Values estimated by a neural network for materials that may not exist:

Calculations on amorphous Sb18As11Te71 with ML-HSE06 (remark: a learned potential made the glass) yield an estimated E$_{g}$ (without band tails) of 1.1 eV.